formula; space group; system; theory; result
GaHf3Si5; Imm2, #44; -; ML-PBEsol; rigidity modulus 98 GPa
Pt with Rh in solid solution (550 K); -; -; ML-r2SCAN; grain-boundary segregation free energy ΔG_seg 0.07 eV
Ca contact on c-BN(110); -; -; ML-r2SCAN; interface energy 2.40 J/m2
SrSiN2; Pna21, #33; Sr interstitial migration, ion charge: 2, path: the easiest; ML-HSE06 on a learned potential's paths; migration barrier 0.59 eV